Estimates, from a fitted model

Columns: ML-estimated volume per atom [Å³]; ML-estimated melting point [K]
Na2CrO2F4: 13.63 603
TaSnH6C2Cl5: 17.85 419
LaCa6BrS7: 24.4 1866
Cl2H12O4PdS2: 11.76 460
RbCrNi3: 18.41 1167
ordered CaSi0.5Ge0.5SnO5: 12.41 1770
ZrNiSi (P-62m): 14.94 2014
Hg2SiS4: 22.8 1010
Be3Zn4Si3SeO12: 11.93 1780
Al2CdSe3S: 24.7 1421
YP2: 20.0 1713
MgPPt: 16.08 1415
Nd2PTiO7: 12.68 1826
Ca4Ag2Ge11: 21.3 1024
Sb2Te4MoO14: 14.64 961
CaICl: 34.4 1030
P0.7As0.3: 20.3 925
NaCN7: 13.48 491
Nd2FeS4: 21.5 1755
CsYbMo2O8: 17.10 1524
Li2LuC2O6F: 10.84 1192
Tl6MnS4 (P63mc, #186): 26.7 781
Cd2FeN: 14.84 1109
GaH4C6S2NF4: 12.89 500